Estimates for ideal, clean interfaces

At the estimated r2SCAN+rVV10 level, Pb-ended PbTiO$_3$(100) with an In(101) overlayer (remark: this method failed a lab check: a work of adhesion's change between two substrates) shows a W$_{sep}$ of 0.49 J m⁻².
According to estimated r2SCAN+rVV10, NaCl-type TbTe(100) grown on cubic InP(100) (remark: this method failed a lab check: work of separation) has a W$_{sep}$ of 1.27 J m⁻².
At the estimated r2SCAN+rVV10 level, cubic Laves phase YNi$_2$(100) grown on orthorhombic LaRh(010) shows a W$_{sep}$ of 2.16 J m⁻².
At the estimated r2SCAN+rVV10 level, orthorhombic LiC(112) grown on monoclinic Sb$_2$AsS$_2$(20$\bar{1}$) shows a W$_{sep}$ of 0.45 J m⁻².